Calculated results with some random noise added

| Crystal | Symmetry | System | Method | Remark | Result |
|---|---|---|---|---|---|
| polar orthorhombic HfO2 | - | substitutional Mg on the Hf sublattice diffusing with a Hf vacancy [-6] | approximate r2SCAN | The guest and the vacancy have formal charges of one sign, so they may repel, and be kept together only by the definition | migration barrier (along [0 0 1]) 2.09 eV |
| Hf0.5Zr0.5O2 in hafnia's polar orthorhombic form, with Hf and Zr in alternate (001) planes | - | N on O's site next to a vacancy of O | approximate HSE06 | a level of N_O–v_O may be missing | binding energy (attraction positive) for N_O(+1) + v_O(+2) → N_O–v_O(+3) 0.6 eV |
| wurtzite AlN | P63mc | Ca occupying one Al site next to S occupying one N site | approximate HSE06 | at or just beyond a band edge in HSE06 | thermodynamic 0/-1 level above the valence band 5.54 eV |
| InGaZnO4 | P2/m | nearest-neighbour configuration of the Mg_Zn substitutional defect and W substituting for In, an ordered alloy | approximate HSE06 | - | E(+2/+1) − E_VBM 2.8 eV |
| alpha-Al2O3 | R-3c | complex of N substituting for O and interstitial Cu at nearest-neighbour separation | approximate HSE06 | - | +3/+2 level, VBM-referenced 0.56 eV |
| baddeleyite (ZrO2) | - | Ge on Zr's site next to N on O's site | approximate HSE06 | - | binding energy (positive if they attract) (between neutral defects) 0.9 eV |
| zircon, ZrSiO4 | - | V_O-V_O pair | approximate HSE06 | - | binding energy in the neutral charge state 0.41 eV |
| Sc2O3 | - | Br_i in the -1 charge state, bixbyite | approximate r2SCAN | In r2SCAN a form with the displaced host atom further from the guest, or the host further rearranged, lies up to 1.2 eV below the lowest compact form | kinetic barrier to long-range diffusion (in all three dimensions) 1.67 eV |
| β-Ga2O3 | C2/m | nearest-neighbour configuration of the Al-on-Ga substitution and C at a site normally held by O | approximate HSE06 | - | charge-neutral pair binding energy -0.36 eV |
| cubic Y2O3 | - | Ca on Y's site next to Ge on Y's site | approximate HSE06 | - | fixed-charge binding energy (q = +1) 0.66 eV |
| cubic In2O3 | - | nearest-neighbor pair of tin replacing an indium atom and a silicon atom occupying an indium site | approximate HSE06 | - | reaction energy gain for Si_In(+1) + Sn_In(+1) → Si_In–Sn_In(+2) -0.66 eV |
| Si-I | - | substitutional Al on the Si sublattice next to C replacing a Si atom | approximate HSE06 | - | binding energy (positive if they attract) (Al_Si(-1) + C_Si(0) → Al_Si–C_Si(-1)) 0.44 eV |
| low quartz (SiO2) | - | nearest-neighbour configuration of the B_Si substitutional defect and an extra Cu atom between lattice sites | approximate HSE06 | - | +1/0 level relative to the VBM 2.99 eV |
| zinc-blende AlAs | - | P interstitial, q = +1 | approximate r2SCAN | - | migration barrier (in all three dimensions) 0.7 eV |
| Ge | - | mobile interstitial Ca in the +2 charge state, diamond-cubic | approximate r2SCAN | - | diffusion barrier (in all three dimensions) 1.26 eV |
| Si3N4 | - | He_i with charge 0, β-phase | approximate HSE06 | - | migration barrier (along [0 0 1]) 0.12 eV |
| rock-salt MgO | - | nearest-neighbour pair of B on the Mg sublattice and a single Sc atom replacing Mg | approximate HSE06 | - | binding energy in the neutral charge state 1.25 eV |
| 4H-CSi | - | H interstitial paired with a substitutional vanadium impurity at the Si site | approximate HSE06 | - | E_b ((vanadium_Si-H_i)^•• from vanadium_Si^• + H_i^•, positive means attraction) 0.59 eV |
| wurtzite ZnO | - | Cr_int in charge state +3, unpaired electrons: 3 | approximate r2SCAN | - | activation energy for migration (within the (0 0 1) plane) 1.23 eV |
| cubic diamond (C) | - | B_C-S_C complex | approximate HSE06 | - | binding energy (positive if they attract) (B_C(-1) + S_C(+1) → B_C–S_C(0)) 1.53 eV |
| zinc-blende ZnTe | - | Al-on-Zn substitution with an empty Zn lattice site as its nearest neighbour | approximate HSE06 | - | fixed-charge binding energy (q = 0) 0.28 eV |
| α-BeO | - | Be vacancy beside F replacing an O atom | approximate HSE06 | - | reaction energy gain for F_O(+1) + v_Be(+1) → F_O–v_Be(+2) -0.15 eV |
| h-BN | - | one O atom in place of a host N atom with a single Mg atom replacing B as its nearest neighbour | approximate HSE06 | - | fixed-charge binding energy (q = +1) 2.53 eV |
| La2O3 | P-3m1 | -2 state of vacancy-assisted Ti on La sites (with V_La), hexagonal | approximate r2SCAN | - | migration barrier (within the (0 0 1) plane) 2.44 eV |
| rutile SnO2 | - | one Ta atom in place of a host Sn atom with the O vacancy as its nearest neighbour | approximate HSE06 | - | binding energy when E_F lies at mid-gap -0.32 eV |
| zinc-blende InP | F-43m | O_P-V_In pair | approximate HSE06 | O_P–v_In(+4) can rearrange into a lower defect; the host may rearrange around O_P–v_In(+4); O_P–v_In(+2) can rearrange into a lower defect; O_P–v_In can rearrange into a lower defect; the host may rearrange around O_P–v_In(+2); at or just beyond a band edge in HSE06 | E_C − ε(+4/+2) 1.56 eV |
| CdTe | F-43m | interstitially diffusing Pt, q = 0, zinc-blende | approximate r2SCAN | - | migration barrier (in all three dimensions) 0.82 eV |
| fluorite CaF2 | - | La_Ca-Na_Ca pair | approximate HSE06 | - | binding energy with pair and constituents neutral 7.66 eV |
| hexagonal GaN | - | vacancy of Ga next to interstitial F | approximate HSE06 | v_Ga–F_i can rearrange into a lower defect | ε(-1/-2) referenced to the valence band edge 2.23 eV |
| Ru | P63/mmc | palladium hopping via vacancies, hcp, on Ru's site, paired with a vacancy of Ru | approximate r2SCAN | - | migration energy (in all three dimensions) 2.23 eV |
| bulk 2H-MoS2 | - | nearest-neighbor pair of a C_S substitution and C at a S site | approximate HSE06 | - | charge-conserving binding energy for C_S(0) + C_S(0) → C_S–C_S(0) 0.28 eV |
| rutile TiO2 | P42/mnm | Ga on Ti's site next to Ga on Ti's site | approximate HSE06 | sensitive to the host's soft mode; Ga_Ti–Ga_Ti can rearrange into a lower defect | transition level above valence band (0/-2) 0.36 eV |